Estimates from a network trained on simulations (not first-principles results):

With ML-r²SCAN+rVV10, we obtain for SrO (100) (Fm-3m) on Ca2Ge (001) (Pnma) (remark: this method failed a lab check) an ideal work of separation of 0.71 J/m².
Calculations on Ge2ON2 (110) (Cmc21) on SnO2 (101) (P42/mnm), fit 3 with ML-r²SCAN+rVV10 (remark: this method failed a lab check) yield an ideal work of separation of 2.30 J/m².
Calculations on GaSe (0001) (P63/mmc) on CdSe (11-20) (P63mc) with ML-r²SCAN+rVV10 (remark: this method failed a lab check) yield an ideal work of separation of 0.20 J/m².
With ML-r2SCAN meta-GGA, we obtain for ordered Pt2In0.5Ga0.5 (C2/m) a ħω_p of 5.95 eV.
Calculations on PtAsSe (P213) with ML-PBEsol + SOC yield a ρ(300 K) of 53 μΩ-cm.
Calculations on the interface of Si1−xGex (x = 0.5) with GaAs1−xPx (x = 0.4375), strained to GaAs (110) with ML-HSE06 + SOC (remark: this method failed a lab check) yield a valence band offset (Si0.5Ge0.5 relative to GaAs0.5625P0.4375) of 0.37 eV.
With ML-r²SCAN+rVV10 with HSE06 band edges, we obtain for Fm-3m LaMg3(100) on Imma BaPbO3(100) (remark: this method failed a lab check) an n-type Schottky barrier of -1.06 eV.
With ML-r²SCANh, we obtain for Na24NpO4(PO4)7 (Pnma) an estimated E_gap of 2.76 eV.
Calculations on amorphous Nb67Si24Sr9 oxide with ML-r²SCAN with HSE06's shift (remark: a learned potential made the glass; this method failed a lab check) yield an estimated band gap energy by the Tauc method of 4.34 eV.
With ML-r²SCAN+U, we obtain for Ga2CoGeO6 (P63mc) (remark: without LO-TO splitting) a highest-frequency Γ mode without LO–TO splitting of 760 1/cm.
Calculations on a crystalline Ta3Mo/a-ZrO2 stack with ML-r2SCAN meta-GGA (remark: a learned potential made the glass; this method failed a lab check) yield a metal gate effective work function of 3.72 eV.
With ML-r²SCAN+rVV10, we obtain for Zn3Co8Te28Ir7 (R3m) a bulk modulus B of 74 GPa.
Calculations on the interface of β-Al1.25In0.5Ga0.25O3 with β-(AlxGa1−x)2O3 (x = 0.25), strained to β-In0.25Ga1.75O3 (−201) with an ML model of a dielectric-dependent hybrid + SOC (remark: this method failed a lab check) yield a conduction band offset (β-Al0.5Ga1.5O3 relative to β-Al1.25In0.5Ga0.25O3) of -0.39 eV.
Calculations on ordered Ba0.5Sr0.5Po (P3121) with ML-DD-RSH-CAM with spin-orbit coupling yield an estimated E_gap of 2.07 eV.
With ML-HSE06 + SOC, we obtain for the interface of InP with Zn0.6875Cd0.3125S0.125Se0.625Te0.25, strained to In0.375Al0.625As (110) (remark: this method failed a lab check) a valence band offset (InP relative to Zn0.6875Cd0.3125S0.125Se0.625Te0.25) of 0.16 eV.
Calculations on C on As's site in Ba3As14 (P21/c) (in the growth that favours it most) with ML-r²SCAN+rVV10 with HSE06 band edges (remark: further charges may be stable) yield a defect formation enthalpy with the Fermi energy at midgap of 2.60 eV.
Calculations on Zn on Y's site in Y2O3 (P-3m1) with ML-r²SCAN with HSE06 band edges (remark: further charges may be stable) yield a (0/-) charge transition level above the VBM of 1.12 eV.
With ML-r²SCANh, we obtain for Ag8BiCd16Ga7Se32 (Cm) an estimated E_gap of 1.33 eV.
With ML-r²SCAN+rVV10 with HSE06 band edges, we obtain for Li at the Hg position (Li_Hg) in HgIn4P4S (R3m) (in the growth that favours it most) (remark: further charges may be stable) a defect formation enthalpy with the Fermi energy at midgap of 0.86 eV.
With ML-r2SCAN meta-GGA, we obtain for Nb3V12Pd4Ru15Au6 (P4mm) a ħω_p of 2.92 eV.
Calculations on the interface of β-(AlxIn1−x)2O3 (x = 0.75) with β-Ga2O3, strained to β-AlIn0.5Ga0.5O3 (−201) with an ML model of a dielectric-dependent hybrid + SOC (remark: this method failed a lab check) yield a conduction band offset (β-Ga2O3 relative to β-Al1.5In0.5O3) of -1.05 eV.
With ML-r²SCAN with HSE06 band edges, we obtain for a Fe5Si3/GaP (001) Schottky junction (remark: this method failed a lab check) an n-type Schottky barrier of 1.21 eV.
Calculations on Cu7GaAl6O14 (C2/m) with ML-HSE06 hybrid DFT yield an estimated E_gap of 3.26 eV.
With ML-r2SCAN meta-GGA, we obtain for LuMgZn2 (Fm-3m) a ρ(300 K) of 8.7 μΩ-cm.